Machine-learning estimates, not calculations

{"compound": "monoclinic HfO2", "space_group": "P21/c", "system": "Sc on Hf's site next to interstitial K", "method": "ML-HSE", "E_bind (Fermi level at the conduction band minimum, energy released on pairing) [eV]": 0.24}
{"compound": "3C-SiC", "space_group": "F-43m", "system": "Se on C's site next to vanadium (V, which isn't a vacancy) on Si's site", "method": "ML-predicted HSE", "E_bind (neutral defects, energy released on pairing) [eV]": 2.13}
{"compound": "beta-Ga2O3", "space_group": "C2/m", "system": "substitutional silicon impurity at the oxygen site paired with an interstitial potassium atom", "method": "ML-predicted HSE", "E_bind (neutral defects, energy released on pairing) [eV]": 1.16}
{"compound": "low quartz (SiO2)", "system": "interstitial fluorine atom paired with an oxygen interstitial", "method": "ML-HSE", "E_bind (F_i[-1] + O_i[0] ⇌ (F_i–O_i)[-1], energy released on pairing) [eV]": 0.91}
{"compound": "β-Si3N4", "space_group": "P63/m", "system": "P on Si's site next to S on N's site", "method": "estimated HSE", "E_bind (neutral defects, energy released on pairing) [eV]": 3.66}
{"compound": "diamond cubic Si", "space_group": "Fd-3m", "system": "Ta on Si's site next to interstitial Ni", "method": "ML-estimated HSE", "E_bind (neutral defects, energy released on pairing) [eV]": 0.18}
{"compound": "monoclinic ZrO2", "system": "substitutional sulfur impurity at the oxygen site paired with an oxygen interstitial", "method": "ML-HSE", "E_bind (S_O[0] + O_i[0] ⇌ (S_O–O_i)[0], energy released on pairing) [eV]": 1.53}
{"compound": "ZB GaAs", "system": "substitutional aluminum impurity at the gallium site paired with a substitutional beryllium impurity at the gallium site", "method": "estimated HSE", "E_bind (Al_Ga[0] + Be_Ga[-1] ⇌ (Al_Ga–Be_Ga)[-1], energy released on pairing) [eV]": -0.02}
{"compound": "wurtzite AlN", "space_group": "P63mc", "system": "Li on Al's site next to W on Al's site", "method": "ML-HSE", "E_bind (Li_Al[-2] + W_Al[0] ⇌ (Li_Al–W_Al)[-2], energy released on pairing) [eV]": 0.28}
{"compound": "wurtzite GaN", "system": "interstitial hydrogen atom paired with an interstitial nickel atom", "method": "ML-HSE", "E_bind (H_i[+1] + Ni_i[+2] ⇌ (H_i–Ni_i)[+3], energy released on pairing) [eV]": -0.9}